Machine-learning estimates.

[ML-r²SCAN+rVV10] Hf₂Te₂AsBrO₁₀ (No. 25), (122) surface: IP = 6.50 eV
[ML-r²SCAN+rVV10] MgGeN2 (Pna21), (120) surface: IP = 4.92 eV
[ML-DFT-r2SCAN] Tl2In3Ga3Te14 (I-4), (100) surface: IP = 5.34 eV
[ML-DFT-r2SCAN] Cu₄MoO₅ (No. 90), (001) surface: IP = 5.07 eV
[ML-DFT-r2SCAN] LaYN2 (R-3m), (10-14) surface: IP = 3.00 eV
[ML-r²SCAN+rVV10] BiInSe₂ (No. 5), (100) surface: IP = 5.01 eV
[ML-DFT-r2SCAN] BaMgMoO₅ (No. 2), (120) surface: IP = 6.11 eV
[ML-r²SCAN+rVV10] CsScP₂Se₆ (No. 198), (100) surface: IP = 5.46 eV
[ML-r²SCAN+rVV10] Rb₃Ag₃Bi₂ (No. 166), (101̄1) surface: IP = 2.87 eV
[ML-r²SCAN+rVV10] LiScCl₄ (No. 10), (110) surface: IP = 8.08 eV
[ML-DFT-r2SCAN] K₃Np₃Cu₄S₈ (No. 4), (001) surface: IP = 1.91 eV
[ML-r²SCAN+rVV10] Li2ZnI4 (Pnma), (010) surface: IP = 6.57 eV
[ML-r²SCAN+rVV10] Rb₂LiAlP₂ (No. 72), (100) surface: IP = 2.14 eV
[ML-DFT-r2SCAN] WO3 (R-3c), (11-20) surface: IP = 8.31 eV
[ML-DFT-r2SCAN] Na₃ScBr₆ (No. 14), (001) surface: IP = 6.96 eV
[ML-r²SCAN+rVV10] Tc₂C₆BrClO₆ (No. 2), (100) surface: IP = 6.71 eV